{"compound": "C1 Cd1 Ga2 Rh1 Zn1", "space_group": "#6", "method": "ML-r2SCAN meta-GGA", "DOS(E_F) [per eV per atom]": 0.26}
{"compound": "Rh4 Zn1 Zr3", "space_group": "#166", "method": "ML-r2SCAN meta-GGA", "DOS(E_F) [per eV per atom]": 0.8}
{"compound": "Ga1 Hf4 Ir1 Pd4 Zr3", "space_group": "#216", "method": "ML-r2SCAN meta-GGA", "DOS(E_F) [per eV per atom]": 0.8}
{"compound": "Co1 Cr1 Pt2", "space_group": "#119", "method": "ML-r2SCAN meta-GGA", "DOS(E_F) [per eV per atom]": 0.9}
{"compound": "Ga11 Ir12 Mn3 Sc2 Zn2", "space_group": "#156", "method": "ML-r2SCAN meta-GGA", "DOS(E_F) [per eV per atom]": 0.27}
{"compound": "In1 Pd4 Sn1 Zr2", "space_group": "#10", "method": "ML-r2SCAN meta-GGA", "DOS(E_F) [per eV per atom]": 0.47}
{"compound": "Ag1 Rb1 Sn3", "space_group": "#107", "method": "ML-r²SCAN+rVV10", "DOS(E_F) [per eV per atom]": 0.32}
{"compound": "Hf2 In3 Zr3", "space_group": "#71", "method": "ML-r2SCAN meta-GGA", "DOS(E_F) [per eV per atom]": 0.7}
{"compound": "Au1 Hf5 Zn4", "space_group": "#160", "method": "ML-r2SCAN meta-GGA", "DOS(E_F) [per eV per atom]": 0.51}
{"compound": "Ni1 Ru5", "space_group": "#123", "method": "ML-r2SCAN meta-GGA", "DOS(E_F) [per eV per atom]": 0.9}
{"compound": "Au13 Ba3 Ge1 Pd1 Sn2", "space_group": "#38", "method": "ML-r2SCAN meta-GGA", "DOS(E_F) [per eV per atom]": 0.33}
{"compound": "Al4In8Sb9As3", "space_group": "R-3m", "method": "ML-r²SCAN+rVV10", "DOS(E_F) [per eV per atom]": 0.036}
{"compound": "ordered Sr₀.₇₅Ca₀.₂₅Si₂", "space_group": "#155", "method": "ML-r2SCAN meta-GGA", "DOS(E_F) [per eV per atom]": 0.08}
{"compound": "Cr8 O2 S1", "space_group": "#12", "method": "ML-r2SCAN meta-GGA", "DOS(E_F) [per eV per atom]": 0.35}
{"compound": "Zr2WAu", "space_group": "P4/mmm", "method": "ML-r2SCAN meta-GGA", "DOS(E_F) [per eV per atom]": 0.8}
{"compound": "Nb5 Pd1 Rh6", "space_group": "#71", "method": "ML-r2SCAN meta-GGA", "DOS(E_F) [per eV per atom]": 0.68}
{"compound": "Au3 Pd4 Sc1", "space_group": "#119", "method": "ML-r2SCAN meta-GGA", "DOS(E_F) [per eV per atom]": 0.29}
{"compound": "Au2 Mg1 Ti3", "space_group": "#123", "method": "ML-r2SCAN meta-GGA", "DOS(E_F) [per eV per atom]": 0.63}
{"compound": "Nd1 O4 Zr2", "space_group": "#88", "method": "ML-r2SCAN meta-GGA", "DOS(E_F) [per eV per atom]": 0.20}
{"compound": "Cu1 Ni1 S4 Zn2", "space_group": "#121", "method": "ML-r2SCAN meta-GGA", "DOS(E_F) [per eV per atom]": 0.40}
{"compound": "Mg3Au3Zn", "space_group": "C2/m", "method": "ML-r2SCAN meta-GGA", "DOS(E_F) [per eV per atom]": 0.29}
{"compound": "Ag1 Mn2 Pd1", "space_group": "#65", "method": "ML-r2SCAN meta-GGA", "DOS(E_F) [per eV per atom]": 0.32}
{"compound": "YbTaTe5Pt2F", "space_group": "P1", "method": "ML-r²SCAN+rVV10", "DOS(E_F) [per eV per atom]": 0.56}
{"compound": "RhIr2AlC", "space_group": "P4/mmm", "method": "ML-r2SCAN meta-GGA", "DOS(E_F) [per eV per atom]": 0.18}
{"compound": "Al2 Ca1 Mg5", "space_group": "#71", "method": "ML-r2SCAN meta-GGA", "DOS(E_F) [per eV per atom]": 0.37}
{"compound": "As1 Fe10 Sn1", "space_group": "#29", "method": "ML-r2SCAN meta-GGA", "DOS(E_F) [per eV per atom]": 0.56}
{"compound": "Sc9In5Cu", "space_group": "Fm-3m", "method": "ML-r2SCAN meta-GGA", "DOS(E_F) [per eV per atom]": 0.67}
{"compound": "Ga5 Ir6 Rh1", "space_group": "#65", "method": "ML-r2SCAN meta-GGA", "DOS(E_F) [per eV per atom]": 0.34}
{"compound": "Yb4NbVCu4", "space_group": "P4/mbm", "method": "ML-r2SCAN meta-GGA", "DOS(E_F) [per eV per atom]": 1.1}
{"compound": "MgCu6Al6", "space_group": "P6/mmm", "method": "ML-r2SCAN meta-GGA", "DOS(E_F) [per eV per atom]": 0.24}
{"compound": "Co4 Hf1 Sb2", "space_group": "#136", "method": "ML-r2SCAN meta-GGA", "DOS(E_F) [per eV per atom]": 0.54}
{"compound": "Sc2Tc3Ge", "space_group": "P63/mmc", "method": "ML-r2SCAN meta-GGA", "DOS(E_F) [per eV per atom]": 0.64}